Estimates, from a fitted model

Columns: ML-estimated melting point [K]; ML-estimated highest optical phonon frequency [cm⁻¹]; ML-estimated Debye temperature [K]; ML-estimated bulk modulus [gigapascals]
tetragonal intermetallic HgIr (P4/mmm) is 1376, 160, 200, 180
CsPb2 is 773, 120, 98.3, 16
intermetallic YGaCu4 is 1220, 260, 345, 110
TlBr3 is 427, 220, 104, 13
cubic lutetium indium oxide Lu3In5O12 (Ia-3d) is 2271, 680, 410, 170
hafnium arsenide Hf5As3 is 2412, 250, 258, 140
Gd26P9Ru8 is 1464, 260, 209, 72
lutetium bromide LuBr3 is 1227, 210, 136, 18
gadolinium silicide GdSi2 is 1760, 410, 336, 90
EuCdB4S8 is 1140, 850, 304, 49
intermetallic Y2Al is 1398, 250, 292, 58
P63/mcm Yb6Ti4Sn43 is 874, 190, 204, 60
NdSn2Te8Tl9 is 913, 140, 132, 28
tetragonal ordered Si0.5Ge0.5Rh (I4/mmm) is 1617, 400, 350, 180
terbium thallium copper telluride TbTlCuTe3 is 1149, 170, 152, 31
intermetallic TiPt2 is 2098, 210, 309, 220